Estimates for ideal, clean interfaces

compound; method; remark; work of separation [J/m^2]
fcc Pt(110) covered by orthorhombic Ag3Sn(021); ML-predicted r2SCAN+rVV10; -; 3.3
trigonal ZrS2(0001) covered by antifluorite Li2O(111); ML-predicted r2SCAN+rVV10; -; 0.38
rhombohedral RbErS2(10-14) covered by rhombohedral RbHoS2(10-14); ML-predicted r2SCAN+rVV10; -; 1
Cu(111)–Ta2Si(101) interface; ML-predicted r2SCAN+rVV10; this method has passed no lab check, and failed one on pairs that react; 3.47
η′-Cu6Sn5(001) covered by orthorhombic Pd3S(001); ML-predicted r2SCAN+rVV10; -; 2.65
orthorhombic FeAl3Si2(001) covered by rock-salt ThSe(100); ML-predicted r2SCAN+rVV10; -; 2.23
hexagonal BeO(11-20) covered by AuCu3-type TmIn3(110); ML-predicted r2SCAN+rVV10; this method failed a lab check: work of separation; 0.77
P42/mnm Ti2N(110) on I41/amd Mo2N(001); ML-predicted r2SCAN+rVV10; -; 4.73